At the ML-r2SCAN level, a-Ge–Te–Se–S (11 at.% Ge, 27 at.% Te, 50 at.% Se and 12 at.% S) (remark: a learned potential made the glass) shows an ε(0) of 14.2. According to ML-r2SCAN, a-Al0.38Si0.33P0.18B0.11Ox (remark: a learned potential made the glass) has an ε(0) of 4.69. At the ML-r2SCAN level, a-Hf-Al-O-N (cation ratio Hf:Al = 69:31, N/(N+O) = 0.5) (remark: a learned potential made the glass) shows an ε(0) of 20.3. At the ML-r2SCAN level, a-Si-Sr-O-N (cation ratio Si:Sr = 63:37, N/(N+O) = 0.29) (remark: a learned potential made the glass) shows an ε(0) of 9.3. According to ML-r2SCAN, a-Ga–Ge–Se (11 at.% Ga, 27 at.% Ge and 62 at.% Se) (remark: a learned potential made the glass) has an ε(0) of 11.2. At the ML-r2SCAN level, amorphous Ga62Ag22Zn10Cu6 oxide (remark: a learned potential made the glass) shows an ε(0) of 12.7. At the ML-r2SCAN level, a-Al0.72Ta0.28Ox (remark: a learned potential made the glass) shows an ε(0) of 11.1. According to ML-r2SCAN, a-Al-Zr-O-N (cation ratio Al:Zr = 78:22, N/(N+O) = 0.16) (remark: a learned potential made the glass) has an ε(0) of 12.3. According to ML-r2SCAN, amorphous In56Hf44 oxide (remark: a learned potential made the glass) has an ε(0) of 17.7. At the ML-r2SCAN level, a-Si0.46Zr0.24Y0.21Ti0.09Ox (remark: a learned potential made the glass) shows an ε(0) of 11.5. According to ML-r2SCAN, amorphous indium gallium tin oxide (In0.49Ga0.33Sn0.18O1.59) (remark: a learned potential made the glass) has an ε(0) of 14.6. At the ML-r2SCAN level, a-Zr-Al-O-N (cation ratio Zr:Al = 61:39, N/(N+O) = 0.4) (remark: a learned potential made the glass) shows an ε(0) of 21.1. At the ML-r2SCAN level, a-Y0.59Nb0.32Hf0.09Ox (remark: a learned potential made the glass) shows an ε(0) of 21.1. According to ML-r2SCAN, a-Ge–As–Se–S (8 at.% Ge, 6 at.% As, 49 at.% Se and 37 at.% S) (remark: a learned potential made the glass) has an ε(0) of 6.76. According to ML-r2SCAN, a-Al0.4Hf0.24Y0.18Si0.18Ox (remark: a learned potential made the glass) has an ε(0) of 11.6. At the ML-r2SCAN level, a-Cr–Se–O–H (34 at.% Cr, 7 at.% Se, 7 at.% O and 52 at.% H, ρ = 1.895 g/cm³) (remark: a learned potential made the glass) shows an ε(0) of 11.3. According to ML-r2SCAN, a-Si-Ta-O-N (cation ratio Si:Ta = 91:9, N/(N+O) = 0.18) (remark: a learned potential made the glass) has an ε(0) of 5.33. At the ML-r2SCAN level, amorphous Si88Zr12 oxynitride with 25% N (remark: a learned potential made the glass) shows an ε(0) of 6.14. According to ML-r2SCAN, amorphous Ge44Ga25Se31 (remark: a learned potential made the glass) has an ε(0) of 17.7. According to ML-r2SCAN, a-Hf–Ge (53 at.% Hf and 47 at.% Ge) (remark: a learned potential made the glass) has an ε(0) of 18.3. According to ML-r2SCAN, a-In0.63Hf0.37Ox (remark: a learned potential made the glass) has an ε(0) of 17.5. According to ML-r2SCAN, amorphous Zr39Al28Hf20Si13 oxide (remark: a learned potential made the glass) has an ε(0) of 15.3. According to ML-r2SCAN, a-Si0.44Sn0.39W0.17Ox (remark: a learned potential made the glass) has an ε(0) of 7.9. According to ML-r2SCAN, a-Y–Sb–Se (47 at.% Y, 12 at.% Sb and 41 at.% Se) (remark: a learned potential made the glass) has an ε(0) of 19.5. According to ML-r2SCAN, amorphous Ge56As17Se27 (remark: a learned potential made the glass) has an ε(0) of 21.1. At the ML-r2SCAN level, amorphous Ga30Ge40Te30 (remark: a learned potential made the glass) shows an ε(0) of 19.7. According to ML-r2SCAN, amorphous Ti59Sc41 oxide (remark: a learned potential made the glass) has an ε(0) of 26.7. According to ML-r2SCAN, a-In0.63Ge0.19W0.18Ox (remark: a learned potential made the glass) has an ε(0) of 14.3. At the ML-r2SCAN level, amorphous antimony-tellurium-selenium (50 at.% Sb, 20 at.% Te and 30 at.% Se) (remark: a learned potential made the glass) shows an ε(0) of 39.9. According to ML-r2SCAN, amorphous tin hafnium oxide (Hf/(Sn+Hf) = 0.19) (remark: a learned potential made the glass) has an ε(0) of 15.3. At the ML-r2SCAN level, amorphous Si36Mg34Hf30 oxide (remark: a learned potential made the glass) shows an ε(0) of 10.0. At the ML-r2SCAN level, a-Al-Si-B-O-N (cation ratio Al:Si:B = 71:20:9, N/(N+O) = 0.31) (remark: a learned potential made the glass) shows an ε(0) of 8.2.